Machine-learning estimates, not calculations

Compound  Functional  Remark  Work of separation [J/m²]
Fm-3m ErAs(100) on Fd-3m Fe3O4(110)  estimated r²SCAN+rVV10  -  2.03
Al(001) deposited on Ta-ended tungsten carbide-structured TaN(101̄1)  estimated r²SCAN+rVV10  this method has passed no lab check, and failed one on pairs that react  3.54
SnSb₂Te₄(0001) covered by ScAl₃(111)  estimated r²SCAN+rVV10  this method failed a lab check: work of separation  0.84
KYS₂(101̄4) covered by PbCl₂(101)  estimated r²SCAN+rVV10  -  0.56
P-3m1 Ti2O(10-10) on I4/mmm VNi3(001)  estimated r²SCAN+rVV10  -  5.33
R-3 MgTiO3(10-14) on I23 Bi12SiO20(110)  estimated r²SCAN+rVV10  -  1.01
Ca(001) deposited on Sr-ended SrSnO₃(010)  estimated r²SCAN+rVV10  this method failed a lab check: a work of adhesion's change between two substrates  1.05
PrOCl(001) covered by SiGe(110)  estimated r²SCAN+rVV10  -  0.31
Pm-3m VRh3(100) on Pm-3m YZn(100)  estimated r²SCAN+rVV10  -  4.04
Ca(111) deposited on Ta-ended Ta₂N(101̄1)  estimated r²SCAN+rVV10  this method has passed no lab check, and failed one on pairs that react  2.52
Ce(111) on SiO2(001) (α-cristobalite structure)  estimated r²SCAN+rVV10  this method failed a lab check: a work of adhesion's change between two substrates  2.83
Ca(111) on BeAl2O4(100) (olivine structure)  estimated r²SCAN+rVV10  this method failed a lab check: a work of adhesion's change between two substrates  1.99